Estimated by a model fitted to DFT

monoclinic zirconia (P21/c, No. 14), C substitutional on O next to a Re substitutional on Zr; ML-HSE06 (remark: shallow levels aren't counted); transition level ε(−/2−) measured from the VBM 4.59 eV
boron nitride (F-43m, No. 216), Nb substitutional on B next to a Sn substitutional on B; ML-predicted HSE06; pair binding energy (> 0 is attractive) for Fermi energy at mid-gap -0.39 eV
zinc-blende GaAs (F-43m), Cu on Ga's site next to interstitial C; ML-predicted HSE06; pair binding energy (> 0 is attractive) for Fermi energy at the conduction band edge 0.19 eV
4H-SiC (P63mc), Ga on C's site next to Ti on Si's site; ML-estimated HSE06 (remark: shallow levels aren't counted); transition level ε(+/0) measured from the VBM 0.71 eV
diamond cubic Si (Fd-3m), Cl on Si's site next to interstitial Fe; ML-HSE06; pair binding energy (> 0 is attractive) for (Cl_Si–Fe_i)^{+} from Cl_Si^{+} + Fe_i^{0} 1.09 eV
diamond-cubic Ge (Fd-3m), In on Ge's site next to interstitial Co; estimated HSE06; pair binding energy (> 0 is attractive) for Fermi energy at mid-gap 0.38 eV
diamond-cubic carbon, Fe_i migration, q=+1; ML-predicted r²SCAN; migration barrier 1.04 eV
theta-alumina (C2/m, No. 12), Ba substitutional on Al next to a Mg substitutional on Al; ML-predicted HSE06 (remark: shallow levels aren't counted); transition level ε(0/−) measured from the VBM 1.6 eV
magnesium oxide, Ni in an interstitial position next to Ni in an interstitial position; ML-predicted HSE06; pair binding energy (> 0 is attractive) for (Ni_i–Ni_i)^{-} from Ni_i^{0} + Ni_i^{0} + e⁻ 0.54 eV
HZO (Pc, No. 7), Fe substitutional on Zr next to H in an interstitial position, modeled as an ordered alloy; ML-HSE06 (remark: shallow levels aren't counted); transition level ε(−/3−) measured from the VBM 4.43 eV
alpha-quartz silica, Be substitutional on Si next to a P substitutional on Si; ML-HSE06; pair binding energy (> 0 is attractive) for (Be_Si–P_Si)^{3-} from Be_Si^{2-} + P_Si^{-} -0.74 eV
zinc-blende ZnS (F-43m), Ca on Zn's site next to interstitial Cr; estimated HSE06 (remark: shallow levels aren't counted); transition level ε(2+/+) measured down from the CBM 2.33 eV
HfSiO4 (I41/amd), C on O's site next to Sn on Si's site; estimated HSE06; pair binding energy (> 0 is attractive) for neutral defects 0.96 eV
molybdenite (molybdenum disulfide) (P63/mmc, No. 194), Ca substitutional on Mo next to Na in an interstitial position; ML-HSE06; pair binding energy (> 0 is attractive) for neutral defects 1.86 eV
garnet YAG, Pd_i migration, q=+2; surrogate r²SCAN; migration barrier 0.96 eV
TiO2 (I41/amd), H migration by the interstitial mechanism, anatase, charge -1; estimated r²SCAN; migration barrier 0.74 eV
monoclinic HfO2 (P21/c), Nb on Hf's site next to W on Hf's site; estimated HSE06; pair binding energy (> 0 is attractive) for Fermi level at the host's own trapped hole's level -0.23 eV
aluminum nitride, Ag substitutional on Al next to a Se substitutional on N; ML-HSE06; pair binding energy (> 0 is attractive) for Fermi energy at the conduction band edge 1.43 eV
rutile germanium dioxide, C_i migration, q=+4; estimated HSE06; migration barrier 1.29 eV
tetragonal tin monoxide, Br_i migration, q=+1; surrogate r²SCAN; migration barrier 0.5 eV
β-gallium oxide, Y_i migration, q=+3; ML-r²SCAN; migration barrier 1.11 eV
zinc oxide, Sr substitutional on Zn next to F in an interstitial position; surrogate HSE06; pair binding energy (> 0 is attractive) for (Sr_Zn–F_i)^{-} from Sr_Zn^{0} + F_i^{-} 0.6 eV
zinc-blende GaP (F-43m), B on Ga's site next to Cu on Ga's site; ML-estimated HSE06; pair binding energy (> 0 is attractive) for Fermi energy at the valence band edge 0.12 eV
gallium nitride, C substitutional on N next to Cl in an interstitial position; ML-predicted HSE06; pair binding energy (> 0 is attractive) for (C_N–Cl_i)^{0} from C_N^{-} + Cl_i^{+} 1.39 eV
cubic Y2O3 (Ia-3), interstitial Fe next to interstitial O; ML-predicted HSE06; pair binding energy (> 0 is attractive) for (Fe_i–O_i)^{3+} from Fe_i^{3+} + O_i^{0} 0.29 eV
orthorhombic yttrium fluoride, S_i migration, q=-2; estimated r²SCAN; migration barrier 1.11 eV
CuAu-I ordered InGaAs2 (P-4m2, No. 115), Be substitutional on Ga next to a Na substitutional on In, modeled as an ordered alloy; surrogate HSE06 (remark: shallow levels aren't counted); transition level ε(2−/3−) measured from the VBM 0.62 eV
zinc-blende GaSb (F-43m), Al on Ga's site next to a vacancy of Sb; ML-predicted HSE06; pair binding energy (> 0 is attractive) for (Al_Ga–Vac_Sb)^{-} from Al_Ga^{0} + Vac_Sb^{-} 0.27 eV
BAs (F-43m), Se migration by the interstitial mechanism, zinc-blende, charge +1; ML-r²SCAN; migration barrier 1.79 eV